| Compound | Symmetry | Theory | Estimated bandgap energy [eV] |
|---|---|---|---|
| Mg2OSe | R-3m | ML-hybrid DFT (HSE06) | 2.9 |
| Sr₇GeBIr₆O₂₄ | No. 83 | ML-hybrid DFT (HSE06) | 0.0 |
| HfCoSn3W2O15 | P-1 | ML-hybrid DFT (HSE06) | 2.9 |
| LiNi14AlO16 | P4/mmm | ML-hybrid DFT (HSE06) | 4.5 |
| Na₃AlTe₃ | No. 14 | ML-hybrid DFT (HSE06) | 3.0 |
| SrTa₂N₄ | No. 166 | ML-hybrid DFT (HSE06) | 1.8 |
| PtB₂S₄O₁₆ | No. 2 | ML-hybrid DFT (HSE06) | 4.5 |
| CsZnZrF₇ | No. 63 | ML-hybrid DFT (HSE06) | 7.8 |
| Pa2NiB10 | Cm | ML-hybrid DFT (HSE06) | 0.0 |
| CaSi₂WO₈ | No. 14 | an ML model of an optimally tuned hybrid with spin-orbit coupling | 6.2 |
| COF | P1 | ML-hybrid DFT (HSE06) | 5.9 |
| Ge₄SiSe₆ | No. 9 | ML-hybrid DFT (HSE06) | 1.7 |
| Fr2Zn3S4 | Ibam | ML-hybrid DFT (HSE06) | 3.7 |
| Ag₃ReO₄Te | No. 19 | ML-hybrid DFT (HSE06) | 2.2 |
| Ca₆Gd₁₄Sn₇GeO₄₂ | No. 146 | ML-hybrid DFT (HSE06) | 4.0 |
| GaH₁₇C₈NO₅ | No. 2 | ML-hybrid DFT (HSE06) | 6.3 |